Estimates from a network trained on simulations for possibly hypothetical materials (not simulated directly):

monolayer HfS2 on As(01-12) | ML-r2SCAN+rVV10 with HSE06 band edges (remark: this method failed a lab check) | electron barrier 0.25 eV
Tl2SiO (space group Fmmm), (001) surface | ML-r2SCAN | surface energy 0.11 J/m2
R$\bar{3}$m RbYS$_2$ (11$\bar{2}$0) with a Fm$\bar{3}$m HoN (100) overlayer | ML-r2SCAN+rVV10 with HSE06 band edges (remark: 4f levels left out) | valence offset (film less substrate) 1.33 eV
monolayer MoSe2 on ZrC(100) | ML-r2SCAN+rVV10 | unrelaxed work of separation 0.56 J/m²
BaLa2O4 (space group P3m1), La migration by the vacancy mechanism, charge: 2, path: the easiest | ML-HSE06 on a learned potential's paths | migration barrier 1.73 eV
triclinic ZnAl$_2$GeN$_4$ (space group P$\bar{1}$, triclinic) | ML-r2SCAN, without spin-orbit coupling, over all directions | mean electron mass 0.28 m_e
orthorhombic Mn$_2$SiO$_4$ (space group Fddd, orthorhombic) | ML-r2SCAN+U | hole mass 4.0 m_e
orthorhombic CaPtP$_2$O$_7$ (space group Imma, orthorhombic), (110) facet | ML-r2SCAN | ionization energy 5.75 eV
melt-quenched amorphous Zr$_{0.5}$Al$_{0.29}$Hf$_{0.21}$O$_x$N$_y$ (N/(N+O) = 0.05) | ML-r2SCAN (remark: a learned potential made the glass) | static dielectric constant 19.1
triclinic KTlRu$_2$S$_4$ (potassium thallium ruthenium sulfide) (space group P$\bar{1}$, triclinic) | ML-r2SCAN+rVV10 (remark: without LO-TO splitting) | top optical phonon 393 cm-1
cubic BeSe (beryllium selenide) (space group F$\bar{4}$3m, cubic), As$_{\mathrm{Se}}$ | ML-r2SCAN with HSE06 band edges (remark: further charges may be stable) | transition level above valence band (0/-1) 1.18 eV
amorphous SiO2/HfO2 with an oxide layer of 50% Be and 50% Y | ML-r2SCAN (remark: a learned potential made the glass; this method failed a lab check; the HfO2 is largely crystalline) | threshold shift -0.192 V